Estimates for ideal, clean interfaces

{"compound": "Fm-3m Pb(100) on Pnma MoGe2(100)", "method": "surrogate r²SCAN+rVV10", "work of separation per unit area [J/m²]": 1.58}
{"compound": "Zn(0001) on a CrB-type VB(111) substrate", "method": "surrogate r²SCAN+rVV10", "remark": "this method has passed no lab check, and failed one on pairs that react", "interface separation energy [J/m²]": 2.5}